Values estimated by a neural network for real and hypothetical materials

a-Co–B–P (57 at.% Co, 27 at.% B and 16 at.% P) | ML-r2SCAN (remark: a learned potential made the glass) | mass density 7.30 g/cm^3
amorphous Fe–Co–B–C alloy (55 at.% Fe, 13 at.% Co, 21 at.% B and 11 at.% C) | ML-r2SCAN (remark: a learned potential made the glass) | mass density 7.27 g/cm^3
a-In₀.₅₄Sn₀.₃₅Mg₀.₁₁Ox | ML-r²SCAN+rVV10 (remark: a learned potential made the glass) | mass density 6.50 g/cm^3
a-La₀.₇₃Al₀.₁₆Zr₀.₀₈Hf₀.₀₃Ox | ML-r²SCAN+rVV10 (remark: a learned potential made the glass) | mass density 5.93 g/cm^3
amorphous Al78Y13Hf9 oxide | ML-r²SCAN+rVV10 (remark: a learned potential made the glass) | mass density 4.20 g/cm^3
a-Ga–Si–S (27 at.% Ga, 22 at.% Si and 51 at.% S) | ML-r²SCAN+rVV10 (remark: a learned potential made the glass) | mass density 2.94 g/cm^3
a-Si–Te–Se (23 at.% Si, 43 at.% Te and 34 at.% Se) | ML-r²SCAN+rVV10 (remark: a learned potential made the glass) | mass density 4.26 g/cm^3
a-La₀.₃₄Zr₀.₂₄Ti₀.₂₂Si₀.₂Ox | ML-r²SCAN+rVV10 (remark: a learned potential made the glass) | mass density 4.93 g/cm^3
a-Ti-Hf-Zn-O-N (cation ratio Ti:Hf:Zn = 53:36:11, N/(N+O) = 0.5) | ML-r²SCAN+rVV10 (remark: a learned potential made the glass) | mass density 6.67 g/cm^3
a-Al₀.₇₄Ti₀.₂₆Ox | ML-r²SCAN+rVV10 (remark: a learned potential made the glass) | mass density 3.41 g/cm^3
a-Te₀.₅₄Ba₀.₃₇Zr₀.₀₉Ox | ML-r²SCAN+rVV10 (remark: a learned potential made the glass) | mass density 5.26 g/cm^3
a-Bi–S (39 at.% Bi and 61 at.% S) | ML-r²SCAN+rVV10 (remark: a learned potential made the glass) | mass density 5.57 g/cm^3